Formula	Symmetry	Functional	Remark	Result
V(NH3)O2F	Pc	ML-DFT-r2SCAN	-	B0 35.6 GPa
amorphous SiO2/HfO2 with a mixed-oxide dipole layer (50% Sc, 50% W)	-	ML-DFT-r2SCAN	a learned potential made the glass; this method failed a lab check; the HfO2 is largely crystalline	threshold voltage shift ΔVth -0.140 V
SbPd2Te2 in bilayer form	-	ML-r2SCAN+rVV10	this method failed a lab check	reversible work of separation per unit interface area 0.583 J/m²
R-3m Bi2Te3(0001) on R-3c TeO3(0001), fit 2	-	ML-r2SCAN+rVV10 with HSE06 band edges	-	valence band lineup (film measured from the substrate) 2.67 eV
non-crystalline Ge–W–Zn–Ga–O (17.91 at.% Ge, 7.63 at.% W, 6.63 at.% Zn, 1 at.% Ga and 66.83 at.% O)	-	ML-r2SCAN+rVV10	a learned potential made the glass	elastic modulus 48.0 GPa
non-crystalline Ga–Ta–La–O (28.8 at.% Ga, 6.4 at.% Ta, 2.2 at.% La and 62.5 at.% O)	-	ML-DFT-r2SCAN	a learned potential made the glass	static dielectric constant 13.2
IrTe2–WSe2 monolayer interface	-	ML-r2SCAN+rVV10	-	rigid work of separation 0.32 J/m²
non-crystalline Sc–Ta–Al–Ti–O (12.2 at.% Sc, 10.1 at.% Ta, 7.3 at.% Al, 5.2 at.% Ti and 65.1 at.% O)	-	ML-r2SCAN+rVV10	a learned potential made the glass	elastic modulus 122 GPa
(001) CsAgI2 surface	C2/c	ML-DFT-r2SCAN	-	γ_surf 0.11 J/m²
HgIn(01-12) (R-3m)/CuAl2(101) (I4/mcm) interface	-	ML-r2SCAN+rVV10	this method failed a lab check	work of separation (WoS) 1.54 J/m²
film of CuZn(110) on CaO(110)	-	ML-r2SCAN+rVV10 with HSE06 band edges	-	n-type barrier height 2.11 eV
Zr6AgS2	P-62m	ML-DFT-r2SCAN	-	E_f -0.79 eV/atom